Surrogate-model predictions

Within estimated r2SCAN+rVV10, the Sr-terminated SrSnO3(010) (orthorhombic perovskite structure)/Re(0001) interface (remark: this method failed a lab check: a work of adhesion's change between two substrates) is found to have a reversible work per unit area to separate the interface into two free surfaces of 1.05 J/m².
trigonal CaMg2N2(0001)/monoclinic MnPS3(001) was studied in estimated r2SCAN+rVV10, where its work per unit area to separate the interface into two free surfaces equals 0.6 J/m².
Within estimated r2SCAN+rVV10, the HfO2(210) (polar orthorhombic hafnia structure)/Sr(001) interface (remark: this method failed a lab check: a work of adhesion's change between two substrates) is found to have a reversible work per unit area to separate the interface into two free surfaces of 1.39 J/m².
cubic CoGa(110)/hexagonal Ti3AlC2(0001) was studied in estimated r2SCAN+rVV10, where its work per unit area to separate the interface into two free surfaces equals 4.46 J/m².
Fm-3m Co(100) on Pnma ZrGe(010) was studied in estimated r2SCAN+rVV10, where its work per unit area to separate the interface into two free surfaces equals 3.57 J/m².
cubic TbAs(100)/cubic Nb(111) was studied in estimated r2SCAN+rVV10, where its work per unit area to separate the interface into two free surfaces equals 2.44 J/m².
Cmcm Pd3Te2(110) on I4/mmm TiH2(101) was studied in estimated r2SCAN+rVV10, where its work per unit area to separate the interface into two free surfaces equals 1.69 J/m².
Ti(0001) on O-ended PdCoO2(0001) (delafossite structure) was studied in estimated r2SCAN+rVV10 (remark: this method has passed no lab check, and failed one on pairs that react), where its reversible work per unit area to separate the interface into two free surfaces equals 6.94 J/m².